| crystal | space group | theory | phonon free energy at 200 K [meV per atom] |
|---|---|---|---|
| Ba3Sm2O6 | R-3c | ML-DFT-r2SCAN | 20.7 |
| Al3CoO6 | No. 69 | ML-r²SCAN+rVV10 | 87.6 |
| CuLi2SiS4 | No. 31 | ML-DFT-r2SCAN | 33.9 |
| MnAg4Si2S7 | No. 12 | ML-DFT-r2SCAN | 10.7 |
| SiS2F12 | No. 148 | ML-r²SCAN+rVV10 | 54.1 |
| Cr2CuCaSr2F14 | No. 15 | ML-r²SCAN+U | 36.9 |
| Ba2GeO4 | Fddd | ML-r²SCAN+rVV10 | 34.5 |
| FrNOF2 | Pnma | ML-DFT-r2SCAN | 25.1 |
| WCu2Mn7BaRb3S10 | No. 12 | ML-DFT-r2SCAN | 5.5 |
| MgVCuAg2F10 | C2 | ML-DFT-r2SCAN | 27.5 |
| ordered Cd0.75Hg0.25Te | No. 121 | ML-r²SCAN+rVV10 | -28.5 |
| aluminate sodalite Al6Sr4O12Se | - | ML-DFT-r2SCAN | 60.8 |